| Formula | Theory | Remark | Result |
|---|---|---|---|
| F-43m BeSe(110) on Pcca BiGaO3(001) | ML-r²SCAN+rVV10 with HSE06 band edges | - | valence band offset ΔEv (positive if lower in BiGaO3) 1.47 eV |
| AgAlSe2(101) [I-42d] deposited on CaS(100) [Fm-3m] | ML-r²SCAN+rVV10 with HSE06 band edges | - | valence band offset ΔEv (positive if lower in CaS) 0.55 eV |
| R3c Ag3AsS3(11-20) on Pbam Ca2SnO4(010) | ML-r²SCAN+rVV10 with HSE06 band edges | - | valence band offset ΔEv (positive if lower in Ca2SnO4) 2.40 eV |
| KF(100) [Fm-3m] deposited on Li2S(110) [Fm-3m] | ML-r²SCAN+rVV10 with HSE06 band edges | - | valence band offset ΔEv (positive if lower in Li2S) -4.05 eV |
| ZrO2(110) [Pca2_1] deposited on YCrO3(001) [Pnma] | ML-r²SCAN+rVV10 with HSE06 band edges | - | valence band offset ΔEv (positive if lower in YCrO3) -1.23 eV |
| Fm-3m NaBr(100) on I-42m Cu2CdSnTe4(001) | ML-r²SCAN+rVV10 with HSE06 band edges | - | valence band offset ΔEv (positive if lower in Cu2CdSnTe4) -2.56 eV |
| NaCl(100) [Fm-3m] deposited on Gd2O3(110) [Ia-3] | ML-r²SCAN+rVV10 with HSE06 band edges | 4f levels left out | valence band offset ΔEv (positive if lower in Gd2O3) -1.14 eV |
| In2Si2O7(110) [C2/m] deposited on NaLuO2(0001) [R-3m], coincidence cell 2 | ML-r²SCAN+rVV10 with HSE06 band edges | - | valence band offset ΔEv (positive if lower in NaLuO2) -2.72 eV |
| LiI(100) [Fm-3m] deposited on SiO2(100) [P4_32_12] | ML-r²SCAN+rVV10 with HSE06 band edges | - | valence band offset ΔEv (positive if lower in SiO2) 3.05 eV |
| CaSc2O4(001) [Pnma] deposited on MoSe2(0001) [P6_3/mmc] | ML-r²SCAN+rVV10 with HSE06 band edges | - | valence band offset ΔEv (positive if lower in MoSe2) -1.48 eV |
| TiO2(100) [P4_2/mnm] deposited on TlF3(010) [Pnma] | ML-r²SCAN+rVV10 with HSE06 band edges | - | valence band offset ΔEv (positive if lower in TlF3) 2.17 eV |
| RbO(001) [Immm] deposited on CuAlS2(101) [I-42d] | ML-r²SCAN+rVV10 with HSE06 band edges | - | valence band offset ΔEv (positive if lower in CuAlS2) 2.01 eV |
| MgI2(0001) [P-3m1] deposited on Cu2HgSiSe4(110) [Pmn2_1] | ML-r²SCAN+rVV10 with HSE06 band edges | - | valence band offset ΔEv (positive if lower in Cu2HgSiSe4) -1.43 eV |
| Pnma CaTiO3(010) on Fm-3m Li2S(111) | ML-r²SCAN+rVV10 with HSE06 band edges | - | valence band offset ΔEv (positive if lower in Li2S) -1.58 eV |
| IrSb3(110) [Im-3] deposited on BaAl2Te4(100) [P4/nbm] | ML-r²SCAN+rVV10 with HSE06 band edges | - | valence band offset ΔEv (positive if lower in BaAl2Te4) 1.62 eV |
| RbBr(100) [Fm-3m] deposited on SiO2(101) [P4_12_12] | ML-r²SCAN+rVV10 with HSE06 band edges | - | valence band offset ΔEv (positive if lower in SiO2) 2.08 eV |
| SrCN2(01-12) [R-3m] deposited on Ca2ZnN2(001) [I4/mmm] | ML-r²SCAN+rVV10 with HSE06 band edges | - | valence band offset ΔEv (positive if lower in Ca2ZnN2) -2.09 eV |
| F-43m ScPdSb(110) on Pnnm FeSe2(010) | ML-r²SCAN+rVV10 with HSE06 band edges | - | valence band offset ΔEv (positive if lower in FeSe2) 0.80 eV |
| CuAlTe2(110) [I-42d] deposited on CuInS2(110) [I-42d], coincidence cell 2 | ML-r²SCAN+rVV10 with HSE06 band edges | - | valence band offset ΔEv (positive if lower in CuInS2) 0.46 eV |
| LaCuOSe(101) [P4/nmm] deposited on PbBrF(001) [P4/nmm] | ML-r²SCAN+rVV10 with HSE06 band edges | - | valence band offset ΔEv (positive if lower in PbBrF) 3.03 eV |
| InOF(100) [Fddd] deposited on AlInAs2(112) [P-4m2] [zincblende (110)], coincidence cell 4 | ML-r²SCAN+rVV10 with HSE06 band edges | - | valence band offset ΔEv (positive if lower in AlInAs2) -3.18 eV |
| P-3m1 Rb2PtC2(11-20) on R-3 CaSnO3(0001) | ML-r²SCAN+rVV10 with HSE06 band edges | - | valence band offset ΔEv (positive if lower in CaSnO3) 3.68 eV |
| SiS2(100) [Ibam] deposited on Al2O3(0001) [R-3c] | ML-r²SCAN+rVV10 with HSE06 band edges | - | valence band offset ΔEv (positive if lower in Al2O3) -0.06 eV |
| LaGaO3(110) [Pnma] deposited on Ge(111) [Fd-3m] | ML-r²SCAN+rVV10 with HSE06 band edges | - | valence band offset ΔEv (positive if lower in Ge) -3.78 eV |